Approximate values from a learned model for materials that may not exist (not calculations):

ML-DFT (r2SCAN) predicts that Ca13Sr2 in No. 2 has a Drude plasma energy ħΩ_p of 2.98 eV.
ML-r2SCAN, from the Fermi surface predicts that Cu2Ga6ZnCa in No. 160 has a directionally averaged Drude plasma energy of 5.76 eV.
ML-DFT (r2SCAN) predicts that RuCoVP2 in No. 47 has a Drude plasma energy ħΩ_p of 2.35 eV.
ML-DFT (r2SCAN) predicts that Pd8Na2Se in Imm2 has a Drude plasma energy ħΩ_p of 2.91 eV.
ML-DFT (r2SCAN) gives Al5FeLa in No. 123 a Drude plasma energy ħΩ_p of 2.70 eV.
ML-DFT (r2SCAN) gives SrCa2BeGeRu in Cm a Drude plasma energy ħΩ_p of 2.54 eV.
ML-DFT (r2SCAN) gives SrMgSb4Pt6 in P4/mmm a Drude plasma energy ħΩ_p of 4.29 eV.
ML-DFT (r2SCAN) predicts that MgMn15V3Co3 in C2/m has a Drude plasma energy ħΩ_p of 1.90 eV.